Values estimated by a neural network for real and hypothetical materials (not simulated directly):

Ni2FeB2 (Immm, orthorhombic) | ML-r²SCAN | formation energy per atom: -0.21 eV/atom
Cs4RhO4 (I4/m, tetragonal) | ML-r²SCAN | hole eff. mass: 21.0 m_e
ScAl3Ga8FePd3O4 (P-4m2, tetragonal) | ML-r²SCAN | plasma frequency: 3.12 eV
α-W(110) on NaCl(100) | ML-r2SCAN+rVV10 (remark: this method failed a lab check) | work of separation (WoS): 0.47 J/m²
amorphous Ti36Cu64 | ML-r²SCAN (remark: a learned potential made the glass) | ΔEf: 0.00 eV/atom
ordered CuIn0.5Al0.5Te2 (I-4, tetragonal), Si_Al, Δμ at the growth limit of lowest defect ΔHf | ML-r2SCAN+rVV10 with HSE06 band edges (remark: further charges may be stable) | ΔHf (EF = E_VBM + Eg/2): 0.80 eV
SrPt2SnSb (P2_1/m, monoclinic) | ML-r2SCAN+rVV10 | formation energy per atom: -0.87 eV/atom
InGaAs (In content 75%)/Al0.5625Ga0.4375As0.25Sb0.75 on a (001) InP substrate | ML-HSE06 + SOC (remark: this method failed a lab check) | conduction band offset ΔEc (positive if lower in In0.75Ga0.25As): 1.11 eV
ZnCdSe (Zn content 56.25%)/InAs on a (001) Zn0.125Cd0.875Se substrate | ML-HSE06 + SOC (remark: this method failed a lab check) | conduction band offset ΔEc (positive if lower in Zn0.5625Cd0.4375Se): -0.52 eV
disodium selenide (Fm-3m, cubic), (110) surface, from the bulk band edges | ML-HSE06 | valence band maximum below the vacuum level: 5.33 eV
amorphous Ta51Nb41Zr8 oxide | ML-r²SCAN (remark: a learned potential made the glass) | ε(0): 20.8
In0.125Al0.125Ga0.75Sb/GaSb on a (110) GaSb substrate | ML-HSE06 + SOC (remark: this method failed a lab check) | conduction band offset ΔEc (positive if lower in In0.125Al0.125Ga0.75Sb): -0.07 eV